Sr2BN2Cl in Pnma, (001) surface by ML-r2SCAN → ionisation energy 4.34 eV
Na2MnTe2 in Ibam, (211) surface by ML-r2SCAN+rVV10 → ionisation energy 4.34 eV
Mo3Co4ZnGe4 in I-42m, #121, (101) facet by ML-r2SCAN+rVV10 → ionisation energy 4.69 eV
BiGaO3 in Pna21, (110) surface by ML-r2SCAN+U → ionisation energy 6.02 eV